At the ML-r²SCAN level, BaMgSbF7 (P2_1/c, #14) shows a static k value of 11.

According to ML-r²SCAN and HSE06, MgSeO4 (Pnma, #62) has a static k value of 7.

According to ML-r²SCAN, SrScAgSe2S (Cmcm, #63) has a static k value of 22.

According to ML-r²SCAN+U and HSE06, MgZnV2O7 (P-1, #2) has a static k value of 11.

At the ML-r²SCAN level, NaBrF6 (C2/m, #12) shows a static k value of 6.0.

According to ML-r²SCANh, Mg5Zn15Te8S12 (I-42m, #121) has a static k value of 9.

At the ML-r²SCAN level, Mg3CoFeS5 (P1, #1) shows a static k value of 9.

According to ML-r²SCAN, Ti9Zn4Ge3O28 (R3) has a static k value of 29.

According to ML-r²SCAN+U and HSE06, CeSc3Ni3Au4S12O4 (R32, #155) has a static k value of 15.

At the ML-r²SCAN+U and HSE06 level, Mg(VO)2(PO4)2 (P6/mmm, #191) shows a static k value of 8.

According to ML-r²SCAN, Zn15SnS16 (I-43m, #217) has a static k value of 10.

At the ML-r²SCAN+U and PBEsol+U level, EuCu3Fe4O12 (Im-3) shows a static k value of 29.

At the ML-r²SCAN+U and HSE06 level, Tl2NiW5O19 (R3m) shows a static k value of 17.

According to ML-r²SCAN, BiVO4 (Pa-3) has a static k value of 39.

At the ML-r²SCAN+U+rVV10 and HSE06 level, NH4Sn(HCO2)Cl2 (C2/c) shows a static k value of 10.

According to ML-r²SCAN, ZrGaF5 (Amm2, #38) has a static k value of 18.

According to ML-r²SCAN, HgIr2S4 (Fd-3m) has a static k value of 15.

At the ML-r²SCANh level, TiIn2GeN4 (P2/m, #10) shows a static k value of 84.

At the ML-r²SCAN+U and HSE06 level, LiPdCrO4 (P2/m) shows a static k value of 11.

According to ML-r²SCAN, Ba3CrSe6 (Cmc2_1, #36) has a static k value of 13.

At the ML-r²SCAN level, YbTiSbO6 (Cmcm, #63) shows a static k value of 22.

At the ML-r²SCAN level, Ca5ZnN4 (Pmmn, #59) shows a static k value of 15.

According to ML-r²SCAN, TiRuTe (F-43m, #216) has a static k value of 29.

At the ML-r²SCAN and r²SCAN+rVV10 level, NaPbI3 (Pnma, #62) shows a static k value of 15.